Approximate values from a learned model for real and hypothetical materials.

* strontium cobalt aluminum oxide (Sr3CoAlO6) (space group R-3c), 300 K: ML-r2SCAN+U isotopically pure lattice thermal conductivity 9 W/(m K)
* Ir5N2P3Se10 (space group C2/c), temperature: 300: ML-r2SCAN+rVV10 mean lattice thermal conductivity with one isotope of each element at 300 K by the Boltzmann equation in r2SCAN 11 W/(m K)
* magnesium niobium oxide (Mg5Nb4O15) (space group P-4m2), 300 K: ML-DFT-r2SCAN isotopically pure lattice thermal conductivity 5 W/(m K)
* C14H14N6O (space group Cm), 300 K: ML-DFT-r2SCAN isotopically pure lattice thermal conductivity 1.5 W/(m K)
* Al4CaGa3O13Sc (space group Pm), 300 K: ML-DFT-r2SCAN isotopically pure lattice thermal conductivity 10 W/(m K)
* CdHgSSe (space group I212121), temperature: 300: ML-r2SCAN+rVV10 mean lattice thermal conductivity with one isotope of each element at 300 K by the Boltzmann equation in r2SCAN 0.6 W/(m K)
* barium magnesium molybdenum oxide (Ba3Mg2MoO8) (space group P-1), temperature: 300: ML-DFT-r2SCAN mean lattice thermal conductivity with one isotope of each element at 300 K by the Boltzmann equation in r2SCAN 1.9 W/(m K)
* Ac2InAlO6 (space group R-3), temperature: 300: ML-DFT-r2SCAN mean lattice thermal conductivity with one isotope of each element at 300 K by the Boltzmann equation in r2SCAN 2.7 W/(m K)
* BCu3Hf3In2Se9 (space group P-1): ML-r2SCAN+rVV10 mean lattice thermal conductivity with one isotope of each element at 300 K by the Boltzmann equation in r2SCAN 0.6 W/(m K)
* Sr4Ca2Hf3O10S2 (space group P21/c), at 300 K: ML-DFT-r2SCAN isotopically pure lattice thermal conductivity 4 W/(m K)
* bismuth cerium telluride (BiCeTe3) (space group P2/m), 300 K: ML-r2SCAN+rVV10 isotopically pure lattice thermal conductivity 1.5 W/(m K)
* BaMgZnAs2 (space group P3m1): ML-DFT-r2SCAN mean lattice thermal conductivity with one isotope of each element at 300 K by the Boltzmann equation in r2SCAN 3.2 W/(m K)
* AlNaSTe (space group I212121), 300 K: ML-r2SCAN+rVV10 isotopically pure lattice thermal conductivity 1.1 W/(m K)
* yttrium thorium nitride (YTh3N5) (space group Cmcm), 300 K: ML-DFT-r2SCAN isotopically pure lattice thermal conductivity 5 W/(m K)
* B2N4SiZn (space group I-42m), temperature: 300: ML-DFT-r2SCAN mean lattice thermal conductivity with one isotope of each element at 300 K by the Boltzmann equation in r2SCAN 70 W/(m K)
* cesium indium aluminum sulfide (Cs2InAlS4) (space group I-4): ML-r2SCAN+rVV10 mean lattice thermal conductivity with one isotope of each element at 300 K by the Boltzmann equation in r2SCAN 0.8 W/(m K)